Estimated by a model fitted to DFT

ML-predicted r²SCAN+rVV10 gives cubic BaMoO3(111) with a hexagonal Hf3Al3C5(0001) overlayer a W_sep of 2.94 J/m².
ML-predicted r²SCAN+rVV10 gives H-phase Ti2AlN(0001) with a CaCu5-type ThIr5(0001) overlayer a W_sep of 6.99 J/m².
ML-predicted r²SCAN+rVV10 predicts that cubic Laves phase HfMo2(100) with a tetragonal MoSi2(110) overlayer has a W_sep of 4.28 J/m².
ML-predicted r²SCAN+rVV10 predicts that CuAu-type NbIr(101) with a cubic TmAu(111) overlayer has a W_sep of 3.14 J/m².
ML-predicted r²SCAN+rVV10 predicts that orthorhombic Ir2Si(100) with a hexagonal CuS(0001) overlayer has a W_sep of 2.51 J/m².
ML-predicted r²SCAN+rVV10 gives rhombohedral InF3(01-12) with an orthorhombic SrCO3(100) overlayer a W_sep of 1.06 J/m².
ML-predicted r²SCAN+rVV10 gives Au(001) deposited on KMgF3(110) (cubic perovskite structure) (remark: this method failed a lab check: a work of adhesion's change between two substrates) a W_sep of 0.45 J/m².
ML-predicted r²SCAN+rVV10 gives P213 CoSi(100) on P4/nmm NaMgAs(001) (remark: this method failed a lab check: work of separation) a W_sep of 1.21 J/m².
ML-predicted r²SCAN+rVV10 gives F-43m CdS(110) on P3221 SiO2(10-11) a W_sep of 1.37 J/m².
ML-predicted r²SCAN+rVV10 gives 1:2 ordered perovskite Ba3MgNb2O9(11-20) with a tetragonal BaTiO3(110) overlayer a W_sep of 1.95 J/m².
ML-predicted r²SCAN+rVV10 predicts that hexagonal InN(10-10) with a cubic PrH2(111) overlayer (remark: this method failed a lab check: work of separation) has a W_sep of 1.87 J/m².
ML-predicted r²SCAN+rVV10 gives SiO2(100) (I-42d) with an α-Al(100) overlayer (remark: this method failed a lab check: work of separation) a W_sep of 1.86 J/m².
ML-predicted r²SCAN+rVV10 gives cubic AlP(111)A with a trigonal CaMg2Sb2(0001) overlayer a W_sep of 1.17 J/m².
ML-predicted r²SCAN+rVV10 predicts that Pm-3m TlCl(110) on I-4 BAsO4(100) has a W_sep of 0.23 J/m².
ML-predicted r²SCAN+rVV10 predicts that orthorhombic PtGe2(110) with an α-Co2Si(101) overlayer has a W_sep of 3.09 J/m².
ML-predicted r²SCAN+rVV10 predicts that P63/mmc Lu(0001) on P-3m1 CaI2(0001) (remark: this method failed a lab check: work of separation) has a W_sep of 0.3 J/m².
ML-predicted r²SCAN+rVV10 gives Fm-3m K2Pt(110) on Pnma LaGaO3(001) a W_sep of 0.89 J/m².
ML-predicted r²SCAN+rVV10 gives Mg(0001) deposited on TiO2-ended BaTiO3(001) (cubic perovskite structure) (remark: this method failed a lab check: a work of adhesion's change between two substrates) a W_sep of 1.61 J/m².
ML-predicted r²SCAN+rVV10 gives tetragonal MoSi2(101) with a tetragonal Ta2Si(101) overlayer a W_sep of 4.14 J/m².
ML-predicted r²SCAN+rVV10 predicts that cubic ZrO2(110) with a cubic TmMg(100) overlayer (remark: this method failed a lab check: work of separation) has a W_sep of 2.14 J/m².
ML-predicted r²SCAN+rVV10 predicts that hexagonal SrAgP(10-12) with a face-centered cubic Pd(110) overlayer (remark: this method failed a lab check: work of separation) has a W_sep of 2.66 J/m².
ML-predicted r²SCAN+rVV10 predicts that I4/mmm ZrH2(101) on Pm-3m Ti3AlN(100) has a W_sep of 2.56 J/m².
ML-predicted r²SCAN+rVV10 gives wurtzite-stannite Cu2ZnSiS4(110) with a body-centered cubic Nb(110) overlayer (remark: this method failed a lab check: work of separation) a W_sep of 1.95 J/m².
ML-predicted r²SCAN+rVV10 gives Fd-3m HfMo2(110) on C2221 Y3TaO7(100) (remark: this method failed a lab check: work of separation) a W_sep of 2.7 J/m².
ML-predicted r²SCAN+rVV10 gives tetragonal Ba3In2O6(001) with a D03-ordered Fe3Al(100) overlayer (remark: this method failed a lab check: work of separation) a W_sep of 1.39 J/m².
ML-predicted r²SCAN+rVV10 predicts that B1 KI(100) with a rock-salt ThGe(100) overlayer (remark: this method failed a lab check: work of separation) has a W_sep of 0.34 J/m².
ML-predicted r²SCAN+rVV10 predicts that rhombohedral FeBO3(10-11) with an orthorhombic SrCaSi(100) overlayer has a W_sep of 2.22 J/m².
ML-predicted r²SCAN+rVV10 predicts that palmierite-type Ba3V2O8(0001) with a hexagonal La(0001) overlayer (remark: this method failed a lab check: work of separation) has a W_sep of 0.75 J/m².
ML-predicted r²SCAN+rVV10 predicts that wurtzite-stannite Cu2ZnSiS4(110) with an orthorhombic OsP2(010) overlayer has a W_sep of 0.91 J/m².
ML-predicted r²SCAN+rVV10 predicts that cubic ZrO2(111) with a trigonal Ge2As2Te5(0001) overlayer has a W_sep of 0.3 J/m².
ML-predicted r²SCAN+rVV10 gives cubic Ge(111) with an orthorhombic InS(010) overlayer a W_sep of 1.36 J/m².
ML-predicted r²SCAN+rVV10 predicts that orthorhombic perovskite SrRuO3(100) with a tetragonal TiSb2(101) overlayer has a W_sep of 2.3 J/m².